Estimates for ideal, clean interfaces

{"compound": "I4/mcm Zr2Si(101) on Cmcm YBO3(100)", "method": "estimated r²SCAN+rVV10", "remark": "this method failed a lab check: work of separation", "work of separation [J/m²]": 1.76}
{"compound": "Fm-3m Ag(111) on Fm-3m ScS(100)", "method": "estimated r²SCAN+rVV10", "work of separation [J/m²]": 1.11}
{"compound": "tetragonal IrO2(100)/tetragonal Mo2N(001) junction", "method": "estimated r²SCAN+rVV10", "work of separation [J/m²]": 4.06}
{"compound": "TiSi2(010) (Fddd)/hexagonal ThNi2(10-10) junction", "method": "estimated r²SCAN+rVV10", "work of separation [J/m²]": 4.74}
{"compound": "Fm-3m PaN(100) on Fd-3m ZnAl2S4(110)", "method": "estimated r²SCAN+rVV10", "remark": "this method failed a lab check: work of separation", "work of separation [J/m²]": 1.25}
{"compound": "tetragonal Ti5Si4(001)/hexagonal Ho(10-11) junction", "method": "estimated r²SCAN+rVV10", "work of separation [J/m²]": 3.04}
{"compound": "Pnma BaCu2S2(101) on P-3m1 Nd2O3(0001)", "method": "estimated r²SCAN+rVV10", "work of separation [J/m²]": 0.98}
{"compound": "cubic Ir(100)/orthorhombic Pd3S(001) junction", "method": "estimated r²SCAN+rVV10", "work of separation [J/m²]": 3.56}
{"compound": "hexagonal InGaO3(0001)/rhombohedral Ba3P2O8(0001) junction", "method": "estimated r²SCAN+rVV10", "work of separation [J/m²]": 0.54}
{"compound": "orthorhombic PdGe(111)/orthorhombic TaB(111) junction", "method": "estimated r²SCAN+rVV10", "work of separation [J/m²]": 3.14}
{"compound": "cubic MgPd(100)/tetragonal Ti5Si4(001) junction", "method": "estimated r²SCAN+rVV10", "work of separation [J/m²]": 3.71}
{"compound": "orthorhombic PtSi(100)/hexagonal Mo2GaC(0001) junction", "method": "estimated r²SCAN+rVV10", "work of separation [J/m²]": 4.26}
{"compound": "orthorhombic Pd7Se4(010)/orthorhombic Zr2Se(100) junction", "method": "estimated r²SCAN+rVV10", "work of separation [J/m²]": 2.27}
{"compound": "hexagonal Nb3Se4(11-20)/cubic Ni3Si(100) junction", "method": "estimated r²SCAN+rVV10", "work of separation [J/m²]": 2.07}
{"compound": "monoclinic ScTaO4(11-1)/tetragonal BaS3(001) junction", "method": "estimated r²SCAN+rVV10", "work of separation [J/m²]": 0.72}
{"compound": "tetragonal Cu2ZnGeS4(001)/rhombohedral MoS2(0001) junction", "method": "estimated r²SCAN+rVV10", "work of separation [J/m²]": 0.37}
{"compound": "orthorhombic BaPdS2(110)/orthorhombic BaTiO3(010) junction", "method": "estimated r²SCAN+rVV10", "work of separation [J/m²]": 0.67}
{"compound": "tetragonal KInTe2(110)/cubic CaSe(100) junction", "method": "estimated r²SCAN+rVV10", "work of separation [J/m²]": 0.34}
{"compound": "monoclinic MgV2O6(001)/monoclinic Nb2O5(001) junction", "method": "estimated r²SCAN+rVV10", "work of separation [J/m²]": 1.18}
{"compound": "Ni(111) on WO3(001) (monoclinic tungsten trioxide structure)", "method": "estimated r²SCAN+rVV10", "remark": "this method failed a lab check: a work of adhesion's change between two substrates", "work of separation [J/m²]": 0.95}
{"compound": "cubic SrTiO3(110)/rhombohedral NaInSe2(10-14) junction", "method": "estimated r²SCAN+rVV10", "work of separation [J/m²]": 0.64}
{"compound": "hexagonal Er(0001)/orthorhombic CsS(010) junction", "method": "estimated r²SCAN+rVV10", "remark": "this method failed a lab check: work of separation", "work of separation [J/m²]": 1.69}
{"compound": "Cmcm NbB(111) on R-3 ZnPtF6(01-12)", "method": "estimated r²SCAN+rVV10", "remark": "this method failed a lab check: work of separation", "work of separation [J/m²]": 2.55}
{"compound": "I-42d CuGaSe2(101) on Cmc21 SrBi2Ta2O9(110)", "method": "estimated r²SCAN+rVV10", "work of separation [J/m²]": 0.8}
{"compound": "monoclinic SrAl4O7(001)/orthorhombic YF3(010) junction", "method": "estimated r²SCAN+rVV10", "work of separation [J/m²]": 1.68}
{"compound": "orthorhombic Ni2Ge(101)/cubic Co2MnSi(110) junction", "method": "estimated r²SCAN+rVV10", "work of separation [J/m²]": 3.65}
{"compound": "cubic ZrW2(111)/orthorhombic SrCaSn(100) junction", "method": "estimated r²SCAN+rVV10", "remark": "this method failed a lab check: work of separation", "work of separation [J/m²]": 2.15}
{"compound": "cubic TiC(100)/orthorhombic Y3Ge5(001) junction", "method": "estimated r²SCAN+rVV10", "work of separation [J/m²]": 1.5}
{"compound": "orthorhombic Ni2Si(100)/cubic NaF(100) junction", "method": "estimated r²SCAN+rVV10", "remark": "this method failed a lab check: work of separation", "work of separation [J/m²]": 0.84}
{"compound": "cubic YPo(100)/orthorhombic ZrSi2(010) junction", "method": "estimated r²SCAN+rVV10", "work of separation [J/m²]": 2.18}
{"compound": "orthorhombic Ni2Si(100)/cubic Mo3Ga(110) junction", "method": "estimated r²SCAN+rVV10", "work of separation [J/m²]": 4.49}
{"compound": "cubic TiC(100)/hexagonal MoSe2(0001) junction", "method": "estimated r²SCAN+rVV10", "remark": "this method failed a lab check: work of separation", "work of separation [J/m²]": 0.42}